Estimates from a network trained on simulations for materials that may not exist (not first-principles results).

Compound & Symmetry & Case & Method & Formation energy [eV] \\
\hline
RbNaNb2O6 & P4/mmm & neutral O vacancy, O-rich & ML-r2SCAN meta-GGA & 4.48 \\
Ga$_6$Mn$_6$Y & P6/mmm & neutral V$_\text{Ga}$, in the gallium-rich limit & ML-r2SCAN meta-GGA & 1.83 \\
MoN$_2$Nb & P4/mmm & neutral V$_\text{Nb}$, in the niobium-rich limit & ML-r2SCAN meta-GGA & 0.73 \\
Cu$_2$F$_8$Zn & P2$_1$/c & neutral V$_\text{Cu}$, in the copper-rich limit & ML-r2SCAN meta-GGA & 6.56 \\
AuScTe$_2$ & P$\bar{3}$m1 & neutral V$_\text{Sc}$, in the scandium-rich limit & ML-r2SCAN meta-GGA & 3.77 \\
Ba$_3$Co$_2$Se$_5$ & P$\bar{1}$ & neutral V$_\text{Se}$, in the selenium-rich limit & ML-r²SCAN+rVV10 & 3.07 \\
AlCrFeMn & F$\bar{4}$3m & neutral V$_\text{Cr}$, in the chromium-rich limit & ML-r2SCAN meta-GGA & 1.29 \\
Ge$_3$N$_2$Ti$_8$ & C2/m & neutral V$_\text{N}$, in the nitrogen-rich limit & ML-r2SCAN meta-GGA & 4.40 \\
Li$_2$SiTe$_3$ & Cc & neutral V$_\text{Li}$, in the lithium-rich limit & ML-r²SCAN+rVV10 & 2.42 \\
CuPa₂CO₆ & P2₁/c, monoclinic & neutral O vacancy defect (Vac_O), oxygen-rich environment & ML-r2SCAN meta-GGA & 4.56 \\
HgO$_6$Y$_2$Zr & P2$_1$/c & neutral V$_\text{O}$, in the oxygen-rich limit & ML-r2SCAN meta-GGA & 3.05 \\
Fe$_2$MgO$_4$ & Pna2$_1$ & neutral V$_\text{Fe}$, in the iron-rich limit & ML-r2SCAN meta-GGA & 6.32 \\